Learned estimates of DFT results for materials that may not exist.

Crystal, Space group, Functional, Result
CoFeO3, R-3, ML-r²SCAN, average linear thermal expansion coefficient at 300 K 6.8 ppm/°C
CaIn2, Fd-3m, "ML-r2SCAN, quasi-harmonic to first order", mean linear thermal expansion coefficient at 300 K from r2SCAN 19.2 ppm/°C
Sc2Zr2N3, C2/m, "ML-r2SCAN, quasi-harmonic to first order", mean linear thermal expansion coefficient at 300 K from r2SCAN 6.5 ppm/°C
Hg2ZnSe3, Imm2, ML-r2SCAN+rVV10, average linear thermal expansion coefficient at 300 K 4.9 ppm/°C
Ba9Sc6Ti4Cd2O28, P21/c, ML-r²SCAN, average linear thermal expansion coefficient at 300 K 10.1 ppm/°C
InC2, P21/m, "ML-r2SCAN, quasi-harmonic to first order", mean linear thermal expansion coefficient at 300 K from r2SCAN 10.4 ppm/°C
Ta2Te2O11, P21/c, "ML-r2SCAN, quasi-harmonic to first order", mean linear thermal expansion coefficient at 300 K from r2SCAN 4.9 ppm/°C
Be2SiO4, Pnnm, "ML-r2SCAN, quasi-harmonic to first order", mean linear thermal expansion coefficient at 300 K from r2SCAN 6.0 ppm/°C
Ga2GeTe, I-42d, "ML-r2SCAN, quasi-harmonic to first order", mean linear thermal expansion coefficient at 300 K from r2SCAN 8.4 ppm/°C
MgGaInO4, P4122, "ML-r2SCAN, quasi-harmonic to first order", mean linear thermal expansion coefficient at 300 K from r2SCAN 6.2 ppm/°C
Pd3Pt13, P4/mmm, "ML-r2SCAN, quasi-harmonic to first order", mean linear thermal expansion coefficient at 300 K from r2SCAN 9.8 ppm/°C
CaMgAlPN4, I-4, ML-r²SCAN, average linear thermal expansion coefficient at 300 K 5.5 ppm/°C
CaLaPd4, F-43m, "ML-r2SCAN, quasi-harmonic to first order", mean linear thermal expansion coefficient at 300 K from r2SCAN 13.3 ppm/°C
RuS2, P42/mnm, ML-r²SCAN, average linear thermal expansion coefficient at 300 K 6.4 ppm/°C
LaNiBi, F-43m, "ML-r2SCAN, quasi-harmonic to first order", mean linear thermal expansion coefficient at 300 K from r2SCAN 13.4 ppm/°C
ordered Si0.75Sn0.25, P-3m1, "ML-r2SCAN, quasi-harmonic to first order", mean linear thermal expansion coefficient at 300 K from r2SCAN 5.4 ppm/°C
Cd4ZnBe3S8, P-4, ML-r²SCAN, average linear thermal expansion coefficient at 300 K 6.7 ppm/°C
La2Cu2Sn, Cmmm, "ML-r2SCAN, quasi-harmonic to first order", mean linear thermal expansion coefficient at 300 K from r2SCAN 14.5 ppm/°C
CaLaCuGe, F-43m, "ML-r2SCAN, quasi-harmonic to first order", mean linear thermal expansion coefficient at 300 K from r2SCAN 17.6 ppm/°C
Sr2ZnN2, C2/c, "ML-r2SCAN, quasi-harmonic to first order", mean linear thermal expansion coefficient at 300 K from r2SCAN 11.7 ppm/°C
Ca4La2O9, P-3c1, ML-r²SCAN, average linear thermal expansion coefficient at 300 K 10.0 ppm/°C
Cu2Zr3O8, C2/m, "ML-r2SCAN, quasi-harmonic to first order", mean linear thermal expansion coefficient at 300 K from r2SCAN 8.3 ppm/°C
SnVO3(PO4), P-1, ML-r²SCAN, average linear thermal expansion coefficient at 300 K 7.8 ppm/°C
Al2SnIrO7, P2/c, "ML-r2SCAN+rVV10, quasi-harmonic to first order", mean linear thermal expansion coefficient at 300 K from r2SCAN 4.6 ppm/°C